Estimated by a model fitted to DFT

- cubic Rb2PbCl6(111) on a trigonal CaCd2Sb2(0001) substrate: ML-estimated r2SCAN+rVV10 work of separation 0.69 J/m²
- half-Heusler YNiSb(110) on a tetragonal ZnGeAs2(110) substrate: ML-estimated r2SCAN+rVV10 work of separation 1.57 J/m²